Every entry in this file is a machine-learned estimate of what the listed functional would return, not a calculated or measured result. Some random noise has been added.

With ML-r2SCAN, the impurity-modified work of separation for the Ta(110)/baddeleyite-type HfO2(001) interface after the addition of an amount of N equivalent to 0.95 ML (remark: not checked against measurements) is 0.7 J/m².
In the case of a film of AgMg(110) on bixbyite-type In2O3(110) with 1.3e15 atoms/cm² of Cl at the interface (remark: not checked against measurements), the work of adhesion (energy per area to part the interface into relaxed surfaces, leaving the impurity where the energy is lower) from ML-r2SCAN is 0.22 J/m2.
ML-r2SCAN puts the work of separation after relaxation for tetragonal zirconia-type ZrO2(101) covered first with an amount of B equivalent to 2.29 ML and then with Bi(0001) (remark: not checked against measurements) at 0.4 J/m².
The ML-r2SCAN value of the work of separation for an overlayer of Au(001) on scheelite-type CaMoO4(001) with 1 ML of F at the buried interface (remark: not checked against measurements) is 0.32 J/m².
The ML-r2SCAN+rVV10 prediction for the impurity-modified work of separation of the Tl(0001)/sinoite-type Si2N2O(110) interface with Cl at an areal density of 12.9 nm^-2 (remark: this method failed its lab check) is 0.5 J/m².
Based on ML-r2SCAN+rVV10, the relaxed interfacial work of separation for Mg(0001) in contact with Mo2C(111) (ζ-Fe2N structure) across an interface containing Al at an areal density of 13.3 nm^-2 (remark: this method has passed no lab check, and failed one on pairs that react) is estimated at about 1.8 J/m².
